Surrogate-model predictions

ML-HSE06 run on HfZrO4 (Pc), first-neighbour pair formed by a single Sc atom replacing Zr and a single Zr vacancy, an ordered alloy finished: binding energy (positive if they attract) (Fermi level at the conduction band's bottom) = -0.48 eV
estimated HSE06 run on 4H-SiC, one N atom in an interstitial position adjacent to the Y_C substitutional defect finished: pair binding energy at total charge +2 = 1.62 eV
ML-estimated HSE06 run on monoclinic ZrO2, single Hf atom replacing Zr and Ni substituting for Zr side by side finished: energy released by the reaction Hf_Zr(0) + Ni_Zr(-1) → Hf_Zr–Ni_Zr(-1) = 0 eV
ML-estimated HSE06 run on hexagonal La2O3, 1NN complex of the C-on-O substitution with a single Ag atom replacing La (remark: shallow levels aren't counted) finished: -3/-4 thermodynamic level (from VBM) = 4.08 eV
ML-predicted HSE06 run on w-AlN, nearest-neighbor pair of the aluminum vacancy and sodium substituting for aluminum finished: complex binding energy with E_F at the conduction band's bottom = -1.98 eV
ML-estimated HSE06 run on HfO2 (Pca21), Co at an interstitial site with the Zr_Hf substitutional defect as its nearest neighbour finished: binding energy of the -1 complex = 0.18 eV
ML-estimated r2SCAN run on Ge (Fd-3m), W_Ge–V_Ge complex in charge state -2, diamond-cubic finished: activation energy for migration = 1.62 eV
surrogate r2SCAN run on TiO2 (I41/amd), Sc interstitial in charge state +3, anatase finished: migration barrier = 1.22 eV
ML-estimated HSE06 run on GaP (F-43m), Mn on interstitial sites in the +1 charge state, zinc-blende finished: kinetic barrier to long-range diffusion = 0.58 eV
ML-estimated HSE06 run on wurtzite GaN, Na_Ga-Y_Ga pair finished: binding energy of the complex formed via Na_Ga(-1) + Y_Ga(0) → Na_Ga–Y_Ga(-1) = 0.07 eV
ML-estimated HSE06 run on wurtzite ZnO (P63mc), substitutional C on the O site next to the Li interstitial finished: binding energy with pair and constituents neutral = 1.32 eV
ML-HSE06 run on zinc-blende ZnS, complex of iodine on the sulfur site and tungsten on the zinc site (remark: shallow levels aren't counted) finished: transition level for +2/+1 relative to the VBM = 1.43 eV